Estimated by a model fitted to DFT

Compound, Functional, Separation work [J m⁻²]
FeAl3Si2 (001) [Pbcn] with a CuAl (001) [C2/m] overlayer, ML-r²SCAN+rVV10, 3
Fm-3m TaN(100) on P63/mmc Tc(10-10), ML-r²SCAN+rVV10, 3.7